# Approximate values from a learned model for possibly hypothetical materials

With ML-r2SCAN, we obtain for Al1 Pd1 Ru1 Sc1 (Pmmm, no. 47) a ħω_p of 3.4 eV.
With ML-r2SCAN, we obtain for a B2 Gd1 In1 O18 Pt2 Sn4(1 0 0) slab (Imm2, no. 44) a γ_surf of 1.3 J m⁻².
With ML-HSE06 with spin–orbit coupling, we obtain for the Ga0.5In0.5As/In0.5625Al0.1875Ga0.25As interface on a (001) GaAs substrate (remark: this method failed a lab check) a valence band lineup (In0.5Ga0.5As measured from In0.5625Al0.1875Ga0.25As) of 0.1 eV.
Calculations on a neutral vacant As site in chalcopyrite BeGeAs2 (As-rich) with ML-r2SCAN yield a formation energy of 2.8 eV.
Calculations on Si0.5625Ge0.4375/Si0.8125Ge0.1875 on Si(001) with ML-HSE06 with spin–orbit coupling (remark: this method failed a lab check) yield a valence band lineup (Si0.5625Ge0.4375 measured from Si0.8125Ge0.1875) of 0.3 eV.
With ML-r2SCAN+rVV10 with HSE06 band edges, we obtain for Pbca ZnSb(100) on I4/mmm Sr4P2O(001) a valence band lineup (ZnSb measured from Sr4P2O) of 0.7 eV.
With ML-r2SCAN, we obtain for a single Pt ↔ Si site swap in Cu1 Pt2 Si2 (P-3m1, no. 164) (charge: 0) an energy required to interchange two atoms on nearby lattice sites of 1.8 eV.
With ML-r2SCAN+rVV10, we obtain for glassy SiCaTiOxNy (Si:Ca:Ti = 81:12:7, O:N = 81:19) (remark: a learned potential made the glass) an energy of formation ΔEf of -2.6 eV per atom.
With ML-r2SCAN, we obtain for a single Rh ↔ Nb site swap in Nb3 Rh1 (Pm-3n, no. 223) (charge: 0) an energy required to interchange two atoms on nearby lattice sites of 1.3 eV.
Calculations on the NaSb0.75Nb0.25O3/PbGe0.75Hf0.25O3 interface on a (001) LaScO3 substrate with an ML model of a dielectric-dependent hybrid with spin–orbit coupling (remark: this method failed a lab check) yield a conduction band lineup (PbHf0.25Ge0.75O3 measured from NaNb0.25Sb0.75O3) of 0.7 eV.
Calculations on amorphous Bi74Te14Ga12 oxide with ML-r2SCAN (remark: a learned potential made the glass) yield a static dielectric constant ε0 of 24.
Calculations on Se6 Sn2 Zr1 (P2_1/m, no. 11) with ML-r2SCAN+rVV10 yield a shear modulus of 17 GPa.
With ML-r2SCAN, we obtain for Ag1 Ga7 Mo2 Sn4 Ta2 (P-62m, no. 189) a ħω_p of 3.0 eV.
With ML-r2SCAN+rVV10, we obtain for Rh1 Se3 Tl1 U1 (Cmcm, no. 63) a formation energy from the elements of -1.0 eV per atom.
Calculations on Zn in dilute solid solution in Pd with ML-r2SCAN yield a dissolution energy from the elemental solute of -1.5 eV.
With ML-r2SCAN, we obtain for Ag4 Ba5 Ti16 Zn15 (P4/mmm, no. 123) a formation energy from the elements of -0.1 eV per atom.
With ML-r2SCAN+rVV10, we obtain for C12H16N6O2 (P-1, no. 2) (at 300 K) a κ_lat without phonon-isotope scattering of 2.1 W/(m·K).
Calculations on a-Hf0.79Zn0.21Ox with ML-r2SCAN with HSE06's shift (remark: a learned potential made the glass; this method failed a lab check) yield a predicted optical gap E_opt from Tauc extrapolation of 5.2 eV.
Calculations on an As2 Te3(01-14) slab (P-3m1, no. 164) with ML-r2SCAN+rVV10 yield a γ_surf of 0.3 J m⁻².
With an ML model of a dielectric-dependent hybrid with spin–orbit coupling, we obtain for the BiScO3/Y0.5La0.5ScO3 interface on a (001) KTaO3 substrate (remark: this method failed a lab check) a valence band lineup (BiScO3 measured from La0.5Y0.5ScO3) of 0.9 eV.
Calculations on Ti2 V5 Zn1 (I4/mmm, no. 139) with ML-r2SCAN yield a formation energy from the elements of 0.0 eV per atom.
With ML-r2SCAN, we obtain for a H6 K2 Ru1(1 1 0) slab (Fm-3m, no. 225) an ionisation energy of 3.5 eV.
With ML-r2SCAN+rVV10, we obtain for F6 K5 Li1 (C2/m, no. 12) a valence-band hole effective mass of 10 m₀.
With ML-r2SCAN, we obtain for wurtz-stannite Ag2CdSiS4 an optical dielectric constant of 5.8.
Calculations on Ge on Ga's site in Ba2GaGeAs (P21/m) with ML-HSE06 (remark: further charges may be stable) yield a (+/0) CTL above the VBM of 0.3 eV.
With ML-HSE06 with spin–orbit coupling, we obtain for the InAs/In0.5Al0.5As0.625Sb0.375 interface on a (001) InAs substrate (remark: this method failed a lab check) a valence band lineup (InAs measured from In0.5Al0.5As0.625Sb0.375) of -0.1 eV.
Calculations on Pt on Mg's site in AgMgGaSe3 (Cm) with an ML model of the study of a defect (r2SCAN, against HSE06's band edges) (remark: further charges may be stable) yield a defect formation energy at mid-gap under the most favorable growth conditions of 1.6 eV.
Calculations on Na1 O2 Ta1 (P6_3/mmc, no. 194) with ML-r2SCAN yield a formation energy from the elements of -2.5 eV per atom.
Calculations on the SrTiO3/Ag0.5Na0.5SbO3 interface on a (001) SrTiO3 substrate with an ML model of a dielectric-dependent hybrid with spin–orbit coupling (remark: this method failed a lab check) yield a valence band lineup (SrTiO3 measured from Na0.5Ag0.5SbO3) of -0.4 eV.
Calculations on a Pd(110) contact to single-layer HfSe2 with ML-r2SCAN+rVV10 yield an unrelaxed interfacial cleavage energy of 1.4 J m⁻².
With ML-r2SCAN+rVV10, we obtain for Ge10Te3 (Im-3) a formation energy from the elements of 0.0 eV per atom.
With an ML model of the study of a defect (r2SCAN, against HSE06's band edges, with one trapped carrier's self-interaction removed), we obtain for interstitial H in sillenite Bi12GeO20 (remark: further charges may be stable) a defect formation energy at mid-gap under the most favorable growth conditions of 0.3 eV.